Learned estimates of DFT results for possibly hypothetical materials

Task: estimate the ML-DFT-HSE06 result for Zn4Ta2O9 (#165).
Answer: estimated band gap 4.83 eV

Q: What does ML-DFT-HSE06 give for RbAl(SeO4)2 (#150)?
A: The estimated band gap is 5.68 eV.